# Properties predicted by machine learning for materials that may not exist (not first-principles results)

crystal & method & remark & density [g/cm³] \\
\hline
a-Ge₂₁Sb₁₀Te₄₁Se₂₈ (at.%) & ML-r2SCAN+rVV10 & a learned potential made the glass & 5.11 \\